Estimates, from a fitted model

For each compound: ML-estimated ionization potential [eV]; ML-estimated ε_∞; ML-estimated volume modulus [GPa]
SI4: 6.0, 7.2, 9.8
Ga3RbK2Sb4: 3.4, 9.9, 26.4
RbTeCl3: 6.3, 3.73, 13.8